README: all listed values are machine-learned estimates of what the stated method would give and should not be cited as calculations or measurements. Some random noise has been added.

For a system consisting of the complex formed by sulfur at an interstitial site and vanadium at an interstitial site in diamond-cubic germanium, the ML-predicted HSE06 hybrid DFT binding energy Eb (positive = bound) for neutral pair from neutral constituents is 1.2 eV.
Q: What is the ML-predicted HSE06 hybrid DFT complex binding energy (> 0 is attractive) for neutral defects for the Ga–F complex (Ga(Si)–F(Ge)) in zinc-blende Si0.5Ge0.5 (ordered alloy)? A: about 1.7 eV.
Estimated binding energy (positive if they attract) (between neutral defects) for a Ru–Ta defect pair (RuSi–TaSi) in zinc-blende Si0.5Ge0.5 (F-43m, cubic, an ordered alloy) (ML-predicted HSE06 hybrid DFT): about 1.2 eV.
With exchange and correlation described by ML-predicted HSE06 hybrid DFT, the binding energy of the complex (neutral defects, positive means attraction) for Cu on Ge's site next to interstitial Al in diamond-cubic Ge (Fd-3m) is about 2.12 eV.
Entry for an extra Ni atom between lattice sites held at a vacant site bordered by three Zn in substitutional positions in Si (remark: all defects neutral): ML-predicted HSE06 hybrid DFT interstitial trapping energy = about 1.4 eV.
The ML-predicted HSE06 hybrid DFT data give the pairing energy (neutral pair from neutral constituents, energy cost of separating the pair) for an Ag–Hf defect pair (Ag_Si–Hf_i) in diamond cubic silicon (Fd-3m, no. 227) as 2.2 eV.
Using ML-predicted HSE06 hybrid DFT, we find that the total vacancy-dopant binding energy for the vacancy-centred TeBe3V cluster in Si (silicon) (remark: all defects neutral) is 7.8 eV.
As for the Ni interstitial attached to the BV cluster in diamond cubic Si (Fd-3m) (remark: all defects neutral), the interstitial trapping energy with ML-predicted HSE06 hybrid DFT comes out at 3.7 eV.
System: a monovacancy with two Ge substituted in its first shell in diamond cubic Si (Fd-3m) after capturing the Mn interstitial; functional: ML-predicted HSE06 hybrid DFT; sequential binding energy (energy with which the preformed neutral cluster holds one further neutral interstitial): 3.39 eV.
This section concerns a substitutional Al dopant adjacent to a substitutional Al dopant (AlSi–AlSi) in Si, whose pairing energy for neutral pair from neutral constituents (positive = bound) in ML-predicted HSE06 hybrid DFT is about -0.15 eV.
